Machine-learning estimates, not calculations

At the surrogate DFT-HSE06 level, Mn migration by the vacancy mechanism in SiC (F-43m) (3C, on C's site, paired with a vacancy of C, charge 0) shows a migration barrier of 4.95 eV.
According to estimated DFT-r2SCAN, Ru migration by the interstitial mechanism in ZrO2 (P21/c) (monoclinic, charge +2) has a migration barrier of 3.6 eV.